Estimated by a model fitted to DFT

α-quartz SiO2, Zr_Si-Cr_i pair
functional: surrogate HSE06
binding energy (positive if they attract) (Zr_Si(0) + Cr_i(0) → Zr_Si–Cr_i(0)): 0.64 eV

bromellite (BeO), Ni_Be-Zn_Be complex
functional: estimated HSE06
defect-pair binding energy for Ni_Be(0) + Zn_Be(0) → Ni_Be–Zn_Be(0): 0.06 eV

Si-I, H_i-Mn_i pair
functional: ML-HSE06
fixed-charge binding energy (q = 0): 1.9 eV

zinc-blende InP, Ge in place of one In atom paired with a Be interstitial
functional: ML-estimated HSE06
pair binding energy at total charge +1: 0.47 eV

wurtzite GaN, nearest-neighbour pair of substitutional Sc on the Ga site and the I_N substitutional defect
functional: ML-estimated HSE06
energy released by the reaction I_N(0) + Sc_Ga(0) → I_N–Sc_Ga(0): 0.28 eV

monoclinic HfO2, nearest-neighbor pair of an extra, interstitial Cr atom and substitutional Y on the Hf sublattice
functional: ML-HSE06
binding energy (positive if they attract) (Y_Hf(-1) + Cr_i(+1) → Y_Hf–Cr_i(0)): 0.45 eV

zinc-blende AlAs, Mg_Al substitution paired with a nitrogen interstitial
functional: ML-estimated HSE06
complex binding energy for total charge 0: 0.76 eV

wurtzite ZnO, Br substituting for O next to a Zn_i interstitial
functional: estimated HSE06
binding energy with the Fermi level at mid-gap: -0.97 eV

β-Si3N4, substitutional P on the N sublattice beside B in place of one Si atom
functional: ML-estimated HSE06
complex binding energy for total charge +1: 2.78 eV

zinc-blende GaP, Li on the Ga sublattice with the Ta_Ga substitutional defect as its nearest neighbour
functional: ML-predicted HSE06
energy released by the reaction Li_Ga(-2) + Ta_Ga(0) → Li_Ga–Ta_Ga(-2): 0.19 eV

cubic diamond (C), Br at a C site next to Ge on the C site
functional: ML-predicted HSE06
fixed-charge binding energy for Br_C(0) + Ge_C(0) → Br_C–Ge_C(0): -0.04 eV

monoclinic Ga2O3, hydrogen interstitial beside substitutional silver on the gallium sublattice
functional: surrogate HSE06
defect-pair binding energy for Ag_Ga(-2) + H_i(+1) → Ag_Ga–H_i(-1): 1.37 eV

2H-AlN, complex of the K_i defect and the Ge_Al substitutional defect at nearest-neighbour separation
functional: estimated HSE06
pair binding energy at total charge -1: 1.32 eV

monoclinic ZrO2 [P21/c], extra, interstitial N atom beside a Mn atom at an interstitial site
functional: estimated HSE06
binding energy evaluated at the conduction band's bottom: 0.04 eV

2H-WSe₂, complex formed by a Ta-for-W substitution and interstitial vanadium
functional: ML-estimated HSE06
pairing energy for neutral pair from neutral constituents (positive if bound): 1.82 eV

zinc-blende SiGe [F-43m], B on Ge's site next to P on Si's site, an ordered alloy
functional: ML-HSE06
defect-pair binding energy for B_Ge(-1) + P_Si(+1) → B_Ge–P_Si(0): 0.23 eV

bixbyite In2O3 [Ia-3], 1NN complex of one Si atom in place of a host In atom with Ca occupying one In site
functional: ML-estimated HSE06
pair binding energy (Ca_In(0) + Si_In(+1) → Ca_In–Si_In(+1)): 0.76 eV

corundum (Al2O3), nearest-neighbor pair of substitutional N on the O sublattice and Be replacing an Al atom
functional: ML-HSE06
binding energy for Be_Al(-1) + N_O(0) → Be_Al–N_O(-1): 0.22 eV

4H-SiC, nearest-neighbor pair of Hf replacing a C atom and C on the Si site
functional: ML-estimated HSE06
binding energy associated with C_Si(0) + Hf_C(+2) → C_Si–Hf_C(+2): 2.42 eV

crystalline InGaZnO4, with Ga and Zn ordered in rows, Ca occupying one Ga site directly beside Sr on the Zn sublattice
functional: ML-predicted HSE06
complex binding energy for total charge 0: 0.16 eV

hexagonal BN, Mg_B substitutional defect adjacent to Cl at a site normally held by N
functional: ML-estimated HSE06
binding energy associated with Cl_N(+2) + Mg_B(0) → Cl_N–Mg_B(+2): 2.08 eV

rhombohedral LaAlO3, Ca-on-La substitution with the Zn_Al substitutional defect as its nearest neighbour
functional: ML-predicted HSE06
association energy for Ca_La(-1) + Zn_Al(+1) → Ca_La–Zn_Al(0): 0.36 eV

Hf0.5Zr0.5O2 in hafnia's polar orthorhombic form, with Hf and Zr in alternate (001) planes, nearest-neighbour configuration of a single Hf interstitial and an extra Na atom between lattice sites
functional: estimated HSE06
binding energy associated with Hf_i(-1) + Na_i(+1) → Hf_i–Na_i(0): 0.42 eV

2H-WS2, interstitial Fe and the Si_W substitutional defect on neighbouring sites
functional: estimated HSE06
neutral-state association energy: 2.9 eV